A fitted model's guesses for real and hypothetical materials.

Task: estimate the ML-r2SCAN meta-GGA result for triclinic SnGa2Mg3B6SeS12 [P-1].
Answer: isotopically pure average lattice thermal conductivity at 300 K (r2SCAN, BTE) 2.71 W m⁻¹ K⁻¹

Q: What does ML-r2SCAN+rVV10 give for tetragonal Be2CuBS4 [P-42m]?
A: The isotopically pure average lattice thermal conductivity at 300 K (r2SCAN, BTE) is 22.9 W m⁻¹ K⁻¹.

Task: estimate the ML-r2SCAN meta-GGA result for monoclinic Sc2CdS4 [C2/m] (T = 300 K).
Answer: κL (isotopically pure) 2.51 W m⁻¹ K⁻¹

Task: estimate the ML-r2SCAN+U result for monoclinic VFe3Zn2O8 [C2/m] (T = 300 K).
Answer: κL (isotopically pure) 19.8 W m⁻¹ K⁻¹

Q: What does ML-r2SCAN meta-GGA give for monoclinic Sc2Ca2O5 [C2/c] (T = 300 K)?
A: The κL (isotopically pure) is 5.7 W m⁻¹ K⁻¹.

Q: What does ML-r2SCAN+D4 give for rhombohedral AlGeSe3 [R-3] (temperature: 300)?
A: The isotopically pure average lattice thermal conductivity at 300 K (r2SCAN, BTE) is 6.9 W m⁻¹ K⁻¹.

Q: What does ML-r2SCAN meta-GGA give for monoclinic Y2MnSe4 [C2/m] (T = 300 K)?
A: The κL (isotopically pure) is 1.87 W m⁻¹ K⁻¹.

Task: estimate the ML-r2SCAN meta-GGA result for Cs4NaLiCr2F12 [R-3m] (at 300 K).
Answer: κL (isotopically pure) 1.06 W m⁻¹ K⁻¹

Task: estimate the ML-r2SCAN meta-GGA result for monoclinic Al4Hf9Y4N20 [C2/c] (T = 300 K).
Answer: κL (isotopically pure) 5.8 W m⁻¹ K⁻¹

Task: estimate the ML-r2SCAN meta-GGA result for orthorhombic Sn2CaO5 [Cmcm] (T = 300 K).
Answer: κL (isotopically pure) 5.1 W m⁻¹ K⁻¹

Q: What does ML-r2SCAN meta-GGA give for orthorhombic GaYGeO5 [Pbam]?
A: The isotopically pure average lattice thermal conductivity at 300 K (r2SCAN, BTE) is 8.9 W m⁻¹ K⁻¹.

Task: estimate the ML-r2SCAN meta-GGA result for triclinic Bi3LaGe3Se9S3 [P1] (temperature: 300).
Answer: isotopically pure average lattice thermal conductivity at 300 K (r2SCAN, BTE) 0.48 W m⁻¹ K⁻¹